Neural-network predictions for possibly hypothetical materials:

With ML-r2SCAN, we obtain for crystalline Sc3WC4 on an a-SiO2 substrate (remark: a learned potential made the glass; this method failed a lab check) an effective work function of 3.5 eV.
With ML-r2SCAN, we obtain for Ir3Co on an a-ZrO2 substrate (remark: a learned potential made the glass; this method failed a lab check) an effective work function of 4.8 eV.
Calculations on crystalline VMoN2 on amorphous Al2O3 with ML-r2SCAN (remark: a learned potential made the glass; this method failed a lab check) yield an effective work function of 3.8 eV.
With ML-r2SCAN, we obtain for Ta3Y on an a-Al2O3 substrate (remark: a learned potential made the glass; this method failed a lab check) an effective work function of 3.4 eV.
With ML-r2SCAN, we obtain for crystalline TaCoC2 on an a-HfO2 substrate, with 7 interfacial O atoms per nm² (remark: a learned potential made the glass; this method failed a lab check) an effective work function of 4.3 eV.
Calculations on Ag3W on an a-HfO2 substrate with ML-r2SCAN (remark: a learned potential made the glass; this method failed a lab check) yield an effective work function of 4.0 eV.
Calculations on crystalline ZrAl on an a-HfSiO4 substrate with ML-r2SCAN (remark: a learned potential made the glass; this method failed a lab check) yield an effective work function of 3.9 eV.
Calculations on Fe3Ca on an a-ZrO2 substrate with ML-r2SCAN (remark: a learned potential made the glass; this method failed a lab check) yield an effective work function of 3.5 eV.
With ML-r2SCAN, we obtain for NbTa on an a-HfO2 substrate (remark: a learned potential made the glass; this method failed a lab check) an effective work function of 3.7 eV.
Calculations on V3Ni on an a-SiO2 substrate with ML-r2SCAN (remark: a learned potential made the glass; this method failed a lab check) yield an effective work function of 4.1 eV.
With ML-r2SCAN, we obtain for crystalline WYN2 on an a-Al2O3 substrate (remark: a learned potential made the glass; this method failed a lab check) an effective work function of 3.9 eV.
Calculations on ScTc on an a-ZrO2 substrate with ML-r2SCAN (remark: a learned potential made the glass; this method failed a lab check) yield an effective work function of 3.6 eV.
Calculations on Nb3Pb on an a-HfO2 substrate with ML-r2SCAN (remark: a learned potential made the glass; this method failed a lab check) yield an effective work function of 4.0 eV.
Calculations on Al3Si on an a-SiO2 substrate with ML-r2SCAN (remark: a learned potential made the glass; this method failed a lab check) yield an effective work function of 3.9 eV.
Calculations on crystalline Ru3ZrC4 on amorphous Al2O3 with ML-r2SCAN (remark: a learned potential made the glass; this method failed a lab check) yield an effective work function of 4.1 eV.
Calculations on NbSi on amorphous HfSiO4 with ML-r2SCAN (remark: a learned potential made the glass; this method failed a lab check) yield an effective work function of 4.3 eV.